Compound & Space group & Functional & Enthalpy of formation [eV atom⁻¹] \\
\hline
Mo2ZnVNbS8 & R-3m & ML-r2SCAN+rVV10 & -1.0 \\
NpCeS4 & R3m & ML-DFT (r2SCAN) & -1.9 \\
In2Ag3Y2 & C2/m & ML-DFT (r2SCAN) & -0.4 \\
Pa2Mn2Li8O11 & P1 & ML-r2SCAN+U & -2.6 \\